Output of a DFT surrogate for materials that may not exist (not calculations)

largely disordered Zr₃Ni on an amorphous ZrO₂ substrate
functional: ML-r2SCAN
remark: a learned potential made the glass; this method failed a lab check
eWF: 3.6 eV

crystalline IrW on an amorphous ZrO₂ substrate
functional: ML-r2SCAN
remark: a learned potential made the glass; this method failed a lab check
eWF: 4.4 eV

crystalline Co₃MoN₄ on an amorphous ZrO₂ substrate
functional: ML-r2SCAN
remark: a learned potential made the glass; this method failed a lab check
eWF: 4.1 eV

PtSr on amorphous HfSiO4
functional: ML-r2SCAN
remark: a learned potential made the glass; this method failed a lab check
eWF: 3.7 eV